AgCdBiSe3 (C222)
functional: ML-r2SCANh
high-frequency dielectric constant: 9.6

monoclinic Mn<sub>5</sub>TiO<sub>12</sub> (C2/m)
functional: ML-HSE06, on the structure from r2SCAN+U
high-frequency dielectric constant (HSE06): 6.21

monoclinic CaBiS<sub>2</sub>Cl (C2)
functional: ML-DFT-r2SCAN
high-frequency dielectric constant: 6.07

monoclinic CaMnO(SeO<sub>3</sub>) (P2<sub>1</sub>/c)
functional: ML-HSE06, on the structure from r2SCAN+U
high-frequency dielectric constant: 3.14

monoclinic PdC<sub>4</sub>N<sub>2</sub>H<sub>6</sub>Br<sub>2</sub> (P2<sub>1</sub>/c)
functional: ML-DFT-HSE06
high-frequency dielectric constant: 3.13

KTbNiO3 (C2/m)
functional: ML-DFT-HSE06
high-frequency dielectric constant: 3.69

monoclinic Mg<sub>2</sub>Cd<sub>2</sub>Te<sub>3</sub>Se (C2)
functional: ML-DFT-r2SCAN
electronic dielectric permittivity ε<sub>el</sub> (r2SCAN meta-GGA): 5.86

monoclinic Sr<sub>2</sub>TiSnO<sub>6</sub> (C2/m)
functional: ML-DFT-HSE06
high-frequency dielectric constant: 4.23

Zr2BSbWSe10 (P1)
functional: ML-HSE06, on the structure from r2SCAN+rVV10
high-frequency dielectric constant (HSE06): 9.5

triclinic HfC<sub>6</sub>H<sub>2</sub>O<sub>4</sub>N<sub>2</sub>·2H<sub>2</sub>O (P-1)
functional: ML-DFT-HSE06
high-frequency dielectric constant: 2.90

orthorhombic BaAg<sub>2</sub>SnSe<sub>4</sub> (I222)
functional: ML-DFT-HSE06
high-frequency dielectric constant: 6.62

rhombohedral CsSbO<sub>3</sub> (R-3)
functional: ML-DFT-r2SCAN
electronic dielectric permittivity ε<sub>el</sub> (r2SCAN meta-GGA): 3.13

orthorhombic CdMgBeSe<sub>3</sub> (C222<sub>1</sub>)
functional: ML-DFT-r2SCAN
electronic dielectric permittivity ε<sub>el</sub> (r2SCAN meta-GGA): 5.42

orthorhombic Ca<sub>2</sub>(VO<sub>4</sub>)I (Cmm2)
functional: ML-DFT-r2SCAN
high-frequency dielectric constant: 3.63

triclinic MgBeO<sub>2</sub> (P1)
functional: ML-r2SCAN and HSE06
high-frequency dielectric constant: 2.76

Ga3Mo4SeS9 (P2/m)
functional: ML-DFT-HSE06
high-frequency dielectric constant: 8.8